Machine-learning estimates for known or invented materials (not calculations):

[ML-DD-RSH-CAM with spin-orbit coupling] RbK3As4Se12 in No. 4: predicted band gap = 2.4 eV
[ML-HSE] LiRbCs2Cl4 in No. 74: predicted band gap = 6.2 eV
[ML-HSE] Sm3NTe3 in Pca21 (remark: 4f levels left out): predicted band gap = 1.5 eV
[ML-HSE] Co7V8ScTe32 in No. 156: predicted band gap = 0.0 eV
[ML-HSE] SrBeI4 in Pnma: predicted band gap = 4.6 eV
[ML-HSE] UO2Cl2 in No. 62: predicted band gap = 3.5 eV
[ML-HSE] Be4LiN3 in No. 4: predicted band gap = 4.7 eV
[ML-HSE] W2Ta8Sc2Eu4S25 in No. 1: predicted band gap = 0.8 eV
[ML-HSE06 with spin-orbit coupling] CaK2Br4 in No. 55: predicted band gap = 5.5 eV
[ML-DD-RSH-CAM with spin-orbit coupling] LiIn3P2S2 in P-4m2: predicted band gap = 2.1 eV
[ML-HSE] Ba4Sn2O in P21: predicted band gap = 0.4 eV
[ML-HSE] Mg4GeS3 in No. 40: predicted band gap = 0.7 eV
[ML-HSE] Pd8TiSc2Hf in No. 63: predicted band gap = 0.0 eV
[ML-G0W0 with spin-orbit coupling] AlZn2SbSe2 in No. 44: predicted band gap = 1.9 eV
[ML-G0W0 with spin-orbit coupling] BiSb3S6 in No. 11: predicted band gap = 1.3 eV
[ML-HSE] InPbAgF6 in No. 5: predicted band gap = 4.4 eV
[ML-GW (G0W0 from r2SCAN)] RbKNaO(NO3) in P4: predicted band gap = 4.9 eV
[ML-HSE] LaZn5Ir6 in No. 71: predicted band gap = 0.0 eV
[ML-HSE] TaPaK3Cs3I16 in No. 166: predicted band gap = 1.9 eV
[ML-HSE] Zn21K2S22 in No. 115: predicted band gap = 3.0 eV
[ML-HSE] Ba4SbPBr2 in No. 10: predicted band gap = 1.4 eV
[ML-HSE] SnAlLiCs2Se12 in No. 2: predicted band gap = 2.0 eV
[ML-HSE] Ba2H3Br in No. 5: predicted band gap = 3.7 eV
[ML-HSE] LaB3O6 in C2: predicted band gap = 7.0 eV